## crystalline Zr3WN4 on amorphous HfO2
ML-r²SCAN results
remark: a learned potential made the glass; this method failed a lab check
effective work function: 3.9 eV

## SrSnO3/BiYO3 on NdScO3(001)
an ML model of a dielectric-dependent hybrid+SOC results
remark: this method failed a lab check
electron barrier from the first layer into the second: 1.1 eV

## Mg$_{3}$Ge$_{4}$O$_{10}$(OH)$_{2}$ (2L)
ML-r2SCAN+rVV10 results
remark: this method failed a lab check
work of separation: 0.32 J/m²

## TlSO2Cl in P21, O interstitial
ML-HSE06 results
remark: further charges may be stable
transition level above valence band (0/-1): 1.6 eV

## Sn(100) in contact with BP(110)
ML-r2SCAN+rVV10 with HSE06 band edges results
electron barrier: 1.3 eV

## GeTi$_{2}$O$_{6}$ in C2/m
ML-r2SCAN+U results
bulk modulus: 209 GPa

## Y5ZnSb4 in I4/m
ML-r²SCAN results
remark: without LO-TO splitting
highest zone-center phonon: 188 cm⁻¹

## a-SiScO$_{x}$N$_{y}$ (Si:Sc = 94:6, O:N = 91:9)
ML-r²SCAN results
remark: a learned potential made the glass
estimated gap with tail states: 3.9 eV

## Hf$_{6}$C$_{5}$As$_{2}$(10$\bar{1}$0) in P$\bar{3}$m1
ML-PBEsol results
work function: 3.9 eV

## a-SiYO$_{x}$N$_{y}$ (Si:Y = 82:18, O:N = 21:79)
ML-r2SCAN+rVV10 results
remark: a learned potential made the glass
Young's modulus: 187 GPa

## RhAlGe$_{2}$ in R3m
ML-r²SCAN results
estimated band gap: 0.0 eV

## Be on Ga$_{2}$AsP(110)
ML-r²SCAN results
interface energy: 1.7 J/m²

## F-43m CdS(110) on P63mc CdSe(11-20)
ML-r2SCAN+rVV10 with HSE06 band edges results
valence offset (film less substrate): -0.4 eV

## strontium titanate (SrTiO$_{3}$) in R$\bar{3}$m
ML-r2SCAN+U results
mean linear thermal expansion at 300 K: 12 ppm/K

## Cu$_{6}$Hg$_{3}$As$_{4}$S$_{12}$ in R3, substitutional Li on the Hg site (LiHg)
ML-HSE06 results
remark: further charges may be stable
transition level above valence band (0/-1): 0.0 eV

## InNO$_{4}$ in C2/m
ML-r²SCAN results
bulk modulus: 47 GPa

## Pd$_{2}$CoAl in Fm$\bar{3}$m, neutral Al vacancy (VAl), under aluminum-rich conditions
ML-r²SCAN results
formation energy: 2.7 eV

## ScRh on O-terminated diamond(110)
ML-r2SCAN with HSE06 band edges results
remark: this method failed a lab check
electron barrier: 3.8 eV

## Ge$_{2}$B$_{2}$Lu$_{4}$O$_{13}$ in Pba2
ML-HSE06 results
formation energy: -2.9 eV per atom

## ZrRuIrAl in F$\bar{4}$3m
ML-r²SCAN results
shear modulus: 122 GPa

## GdB2 on InP(110)
ML-r²SCAN results
interface energy: -0.1 J/m²

## cubic double perovskite strontium magnesium tungstate(111), from the bulk band edges
ML-r²SCAN results
ionization energy: 4.3 eV

## Ni2Cu5F14 in C2/c
ML-HSE06 results
electronic permittivity: 2.5

## V$_{2}$AlC(0001) [P6$_{3}$/mmc]/Sb$_{2}$S$_{3}$(100) [Pnma] Schottky contact
ML-r2SCAN+rVV10 with HSE06 band edges results
remark: this method failed a lab check
electron barrier: 1.0 eV